Approximate values from a learned model for real and hypothetical materials:

We ran ML-r2SCAN meta-GGA on Mn2Fe4S2C (P4/mmm) and found that its enthalpy of formation is -0.2 eV atom⁻¹.
We ran ML-r2SCAN meta-GGA on Nd6Hf3ReO9 (P4mm) and found that its enthalpy of formation is -2.9 eV atom⁻¹.
We ran ML-r2SCAN meta-GGA on MgPd6As4 (P-6m2) and found that its bulk modulus is 135 GPa.
When In0.375Al0.25Ga0.375N/Mg0.25Cd0.25Zn0.5O on ZnO(10−10) is calculated with ML-HSE06 + spin-orbit coupling (remark: this method failed a lab check), the conduction band step from the first layer to the second layer is 0.0 eV.